Surrogate-model predictions for possibly hypothetical materials (not calculations)

## Os(0001)/molybdite-structured MoO₃(100) stack
ML-r2SCAN+rVV10 with HSE06 band edges results
E_c − E_F at the interface: 0.4 eV

## AgCu₅O₃ (0001) [P3̄m1, #164]
ML-r2SCAN+rVV10 results
specific surface energy: 0.6 J/m^2

## LaB₆(111) contact on PtAs₂(110)
ML-r2SCAN+rVV10 with HSE06 band edges results
remark: this method failed a lab check
E_c − E_F at the interface: 0.2 eV

## V₂H/H-terminated diamond(001) metal-semiconductor junction
ML-r2SCAN with HSE06 band edges results
remark: this method failed a lab check
E_c − E_F at the interface: 4.8 eV

## Ba₈In₈O₁₉ [Cm, #8], hydrogen at an interstitial site (Hᵢ), growth conditions most conducive to defect formation
ML-r2SCAN with HSE06 band edges results
remark: further charges may be stable
formation energy for E_F in the middle of the band gap: 0.1 eV

## Sn₆PTe₃Se₂ (101) [P4/nmm, #129]
ML-r2SCAN results
specific surface energy: 0.2 J/m^2

## Sc₃Ga₅ [Cmcm, #63]
ML-r2SCAN results
E_form: -0.6 eV/atom

## barium digermanate [P1̄, #2]
ML-r2SCAN results
static ε_r: 12

## film of amorphous Ho₂Si₂O₇ on SiGe
ML-r2SCAN with hybrid band edges results
remark: a learned potential made the glass; this method failed a lab check; 4f levels left out
conduction-band offset (insulator minus the semiconductor): 2.7 eV

## FeNi₆Pt [C2/m, #12]
ML-r2SCAN results
Drude plasma frequency: 5.5 eV

## YNiBi [F4̄3m, #216]
ML-r2SCAN results
static ε_r: 22

## Ba35ZnO36 [P3m1]
ML-r2SCAN results
remark: without LO-TO splitting
highest phonon wavenumber at q = 0 (without LO–TO splitting): 462 cm^-1

## Sr₂CuO₂Br [R3̄m, #166], vanadium incorporated on the copper sublattice
ML-HSE06 results
remark: further charges may be stable
E(+/0) - E_VBM: 2.5 eV

## In₀.₆₂₅Al₀.₃₇₅P/MgS heterojunction, strained to InP (110)
ML-HSE06 + spin-orbit coupling results
remark: this method failed a lab check
valence-band offset (first layer minus the second layer): 1.8 eV

## amorphous W86Al14
ML-r2SCAN results
remark: a learned potential made the glass; the modulus is about 15% above a fully relaxed glass's
Young's modulus E: 222 GPa

## ordered Cd₀.₂Zn₀.₈S [Imm2, #44]
ML-rev-vdW-DF2 results
E_form: -0.8 eV/atom